Q: What does ML-r²SCAN give for the (0001) surface of hexagonal Sc3HfTiSn3 (P-6c2, No. 188)?
A: The E_surf is 1.33 J/m2.

Task: estimate the ML-r²SCAN with HSE06 band edges result for a Zr5Si3/GaN(10-10) Schottky junction (remark: this method failed a lab check).
Answer: electron injection barrier 0.80 eV

Task: estimate the ML-r²SCAN result for the (131) surface of TlAuNpS3 (Cmcm).
Answer: E_surf 0.39 J/m2

Task: estimate the ML-GGA-PBEsol result for Nb5Ti3N2 (R3m).
Answer: shear modulus of elasticity 63 GPa